# Predictions of a model fitted to DFT for materials that may not exist (not calculations)

## Pnma LaYO3(110) on P63/mmc MoS2(0001)
ML-r2SCAN+rVV10 with HSE06 band edges results
valence offset (film less substrate): -0.2 eV

## P-43m Cu3NbS4(100) on I-42m Zr3GeO8(001)
ML-r2SCAN+rVV10 with HSE06 band edges results
valence offset (film less substrate): 3.1 eV

## F-43m LiZnP (110)/P42/mnm FeGa3 (111) heterointerface
ML-r2SCAN+rVV10 with HSE06 band edges results
valence offset (film less substrate): -0.2 eV

## P63/mmc MoS2 (0001)/P42/nmc ZrO2 (100) heterointerface
ML-r2SCAN+rVV10 with HSE06 band edges results
valence offset (film less substrate): 1.3 eV

## R-3m LaSb5O12 (10-14)/P42/mnm SnO2 (110) heterointerface
ML-r2SCAN+rVV10 with HSE06 band edges results
valence offset (film less substrate): 0.5 eV

## Fm-3m LiF (100)/P63/mmc AgCoO2 (10-10) heterointerface
ML-r2SCAN+rVV10 with HSE06 band edges results
valence offset (film less substrate): -3.4 eV

## Fm-3m CaF2 (110)/R3m Ga3PO7 (11-20) heterointerface
ML-r2SCAN+rVV10 with HSE06 band edges results
valence offset (film less substrate): -1.9 eV

## P-421m BaS3 (100)/Pnma YF3 (010) heterointerface
ML-r2SCAN+rVV10 with HSE06 band edges results
valence offset (film less substrate): 5.2 eV

## P21/c Sr2B2O5(001) on I-42d CuGaS2(110)
ML-r2SCAN+rVV10 with HSE06 band edges results
valence offset (film less substrate): -2.8 eV

## Fm-3m MgO(100) on R-3 MnTiO3(01-12)
ML-r2SCAN+rVV10 with HSE06 band edges results
valence offset (film less substrate): -1.7 eV

## Pnma LaBO3 (100)/Amm2 BaTiO3 (100) heterointerface, lattice match 2
ML-r2SCAN+rVV10 with HSE06 band edges results
valence offset (film less substrate): -0.2 eV

## P42/nmc ZrO2 (100)/P63/mmc WSe2 (0001) heterointerface
ML-r2SCAN+rVV10 with HSE06 band edges results
valence offset (film less substrate): -1.8 eV